Rough figures, taken from calculations and perturbed at random.

Using approximate r²SCAN+rVV10 with HSE06 band edges, we find that the electron barrier from GeO2 into Ag3AsSe3 for R3c Ag3AsSe3(11-20) on P42/mnm GeO2(110) is about 1.08 eV.
Based on approximate r²SCAN+rVV10 with HSE06 band edges, the electron barrier from Bi2MoO6 into Ga2AsP for the tetragonal Ga2AsP (112) [zincblende (110)]/γ-Bi2MoO6 (100) interface is estimated at 1.21 eV.
The approximate r²SCAN+rVV10 with HSE06 band edges electron barrier from Nb2O5 into SrH2 for the orthorhombic SrH2 (001)/monoclinic Nb2O5 (001) interface is 2.43 eV.
If approximate r²SCAN+rVV10 with HSE06 band edges is used for the hexagonal WS2 (0001)/SiC (111)B (F-43m) interface, the resulting electron barrier from SiC into WS2 is about -0.6 eV.
The value we adopt for the approximate r²SCAN+rVV10 with HSE06 band edges electron barrier from ScN into In2Ge2O7 of the monoclinic In2Ge2O7 (010)/cubic ScN (100) interface is about -0.48 eV.
If approximate r²SCAN+rVV10 with HSE06 band edges is used for P-3m1 CaCd2P2(10-11) on I4/mcm SrS2(100), the resulting electron barrier from SrS2 into CaCd2P2 is about 0.29 eV.
Modelling the zinc-blende ZnTe (100)/orthorhombic La4O4Se3 (100) interface with approximate r²SCAN+rVV10 with HSE06 band edges, one finds that the electron barrier from La4O4Se3 into ZnTe is 1.41 eV.
System: the orthorhombic GeS (001)/cubic Cs2GeF6 (110) interface; functional: approximate r²SCAN+rVV10 with HSE06 band edges; electron barrier from Cs2GeF6 into GeS: -1.90 eV.
Using approximate r²SCAN+rVV10 with HSE06 band edges, we find that the electron barrier from WS2 into SiGe for the cubic SiGe (110)/hexagonal WS2 (0001) interface is -0.13 eV.
